1. ZrNCl monolayer/PtTe interface: ML-r²SCAN+rVV10 Wad (unrelaxed) 0.23 J/m²
2. HfC/Ga2AsSb(001) Schottky junction: ML-r²SCAN energy per unit interface area 0.95 J/m²
3. Ba2Rh2Cu (Immm): ML-r²SCAN modulus of rigidity (G) 19.4 GPa
4. junction between Si and Ga0.5In0.5P, (110) orientation, at the in-plane lattice constant of GaAs0.5P0.5: ML-HSE06+SOC (remark: this method failed a lab check) ΔEc (In0.5Ga0.5P relative to Si) 0.46 eV
5. junction between β-Al1.5In0.25Ga0.25O3 and β-Al0.5In0.25Ga1.25O3, (−201) orientation, at the in-plane lattice constant of β-Al0.75In0.5Ga0.75O3: an ML model of a dielectric-dependent hybrid+SOC (remark: this method failed a lab check) ΔEc (β-Al0.5In0.25Ga1.25O3 relative to β-Al1.5In0.25Ga0.25O3) -0.67 eV
6. trigonal lithium scandium oxide (LiScO2) (No. 164), (10-11) surface, from the bulk band edges: ML-r²SCAN E_vac − E_VBM 5.46 eV
7. MoTe2 monolayer/Cu3Au(111) interface: ML-r²SCAN+rVV10 Wad (unrelaxed) 0.89 J/m²
8. monoclinic InAl3Te3As2P4 (No. 5), paired Al-on-In and In-on-Al antisites, charge: 0: ML-r²SCAN swap energy ΔE_swap for two nearby atoms -0.06 eV
9. LaPt3Pd9 (C2/m): ML-r²SCAN enthalpy of formation -0.30 eV atom⁻¹
10. W host with I solute at T = 400 K: ML-r²SCAN segregation free energy at grain boundaries (ΔF_seg) -2.37 eV
11. monoclinic V2NiS4(201) surface (No. 12): ML-r²SCAN E_vac − E_VBM 5.48 eV
12. monoclinic GaCu2Te2Se (No. 9): ML-HSE06 predicted bandgap energy 0.00 eV
13. rhombohedral IrBe2O4 (No. 148): ML-HSE06 high-frequency dielectric constant ε∞ 5.82
14. CdS(11-20) [P63mc] covered by Si2N2O(110) [Cmc21]: ML-r²SCAN+rVV10 with HSE06 band edges ΔEv (Si2N2O relative to CdS) -0.73 eV
15. monolayer SnS2 on Pt(100): ML-r²SCAN+rVV10 with HSE06 band edges (remark: this method failed a lab check) n-type Schottky barrier height 0.40 eV
16. ZnSe(111)A [F-43m] covered by BiOBr(001) [P4/nmm]: ML-r²SCAN+rVV10 with HSE06 band edges ΔEv (BiOBr relative to ZnSe) -2.62 eV